All values below are estimates from a machine-learned model of what the named method would give, not calculations or measurements. Some random noise has been added.

In the case of the Cu(111)/TaN-ended ε-TaN-type TaN(11-21) interface with 2.9e14 F atoms per square centimetre (remark: not checked against measurements), the relaxed work of adhesion from ML-predicted r2SCAN is about 1.2 J/m2.
When Au(111) on rock salt-type KCl(001) with 0.38 ML of F trapped beneath the film (remark: not checked against measurements) is treated with ML-predicted r2SCAN, the relaxed separation work is 0.38 J/m².
System: tungsten carbide-type TaN(10-10) covered first with Zr at a dose of 7.1e14 cm^-2 and then with In(101) (remark: this method has passed no lab check, and failed one on pairs that react); functional: ML-predicted r2SCAN+rVV10; relaxed separation work: 3.24 J/m2.
Note that the ML-predicted r2SCAN+rVV10 work of separation after relaxation for the interface between Zn(0001) and LiGaO2(100) (β-NaFeO2 structure) containing 3.2 Cl atoms per square nanometre (remark: this method failed a lab check: a work of adhesion's change between two substrates) is 1.20 J/m².
With ML-predicted r2SCAN+rVV10, the relaxed interfacial work of separation for Bi(0001) on Al-ended V2AlC(0001) (211 MAX structure) with F at 1.71 monolayer coverage where the two meet (remark: this method has passed no lab check, and failed one on pairs that react) is 0.4 J/m2.
For the relaxed interfacial work of separation for the Co(0001)/TiO2(101) (rutile structure) boundary decorated with a sheet density of 4.0e14 F atoms per cm² (remark: this method failed a lab check: a work of adhesion's change between two substrates), the ML-predicted r2SCAN+rVV10 value is 0.71 J/m2.
What does ML-predicted r2SCAN+rVV10 give for the relaxed separation work (lower of the values for leaving the impurity on the film or on the substrate) of the Pt(111)/TiO2(110) (rutile structure) boundary decorated with 1.4e15 atoms/cm² of O (remark: this method failed a lab check: a work of adhesion's change between two substrates)? 0.47 J/m².
Going by ML-predicted r2SCAN+rVV10, the film-substrate work of separation (including relaxation, with the impurity remaining on the surface where it is more stable) for a layer of Rh(001) on a substrate of bixbyite-type Sc2O3(110) with 0.56 ML of Zr sandwiched between them (remark: this method failed a lab check: a work of adhesion's change between two substrates) should be 2.61 J/m2.
With the ML-predicted r2SCAN+rVV10 functional, the relaxed work of adhesion for the Rh(001)/SiO2(0001) (quartz structure) junction incorporating an amount of O equivalent to 0.80 ML (remark: this method failed a lab check: a work of adhesion's change between two substrates) works out to 0.4 J/m2.
Next is In(101) on TiSi(210) (FeB structure) with a sheet density of 4.8e14 C atoms per cm² between them (remark: this method has passed no lab check, and failed one on pairs that react), where ML-predicted r2SCAN+rVV10 puts the work of separation (relaxed separated slabs minus the joined interface, per unit area, with the impurity on its preferred side) at 1.40 J/m2.
Within ML-predicted r2SCAN+rVV10, the relaxed work of separation (impurity left on the energetically preferred surface) for TiAl(101) bonded to CaZrO3(001) (orthorhombic perovskite structure) with an amount of Cl equivalent to 1/4 ML in between (remark: this method failed a lab check: a work of adhesion's change between two substrates) comes to 0.57 J/m2.
With the ML-predicted r2SCAN+rVV10 functional, the impurity-modified work of separation for the CuAu(101)/WSi2(101) (molybdenum disilicide structure) junction incorporating S at a dose of 1.2e15 cm^-2 (remark: this method has passed no lab check, and failed one on pairs that react) works out to 1.2 J/m2.
With exchange and correlation described by ML-predicted r2SCAN, the work of separation after relaxation for the In(101)/tetragonal zirconia-type ZrO2(101) interface after the addition of 2.6e14 Zr atoms per square centimetre (remark: not checked against measurements) is 0.5 J/m2.
In the ML-predicted r2SCAN description of a layer of Ag(111) on a substrate of baddeleyite-type HfO2(001) with 7.6 atoms/nm² of H sandwiched between them (remark: not checked against measurements), the relaxed separation work (lower of the values for leaving the impurity on the film or on the substrate) is about 0.38 J/m².
This section concerns the Cd(0001)/rhenium diboride-type ReB2(10-10) interface after the addition of S at 8.3 atoms per nm² (remark: not checked against measurements), whose relaxed interfacial work of separation in ML-predicted r2SCAN is about 0.3 J/m2.
Our ML-predicted r2SCAN estimate of the relaxed separation energy per unit area for Ru(0001) deposited over 9.8 atoms of Mg per square nanometre on rock salt-type SrO(110) (remark: not checked against measurements) is 1.14 J/m2.
